CsNbP2S7 (No. 65) / ML-r2SCAN / electron effective mass for density of states calculations 5.0 m₀
Ca3Se2IBr (No. 12) / ML-r²SCAN+rVV10 / electron effective mass for density of states calculations 1.04 m₀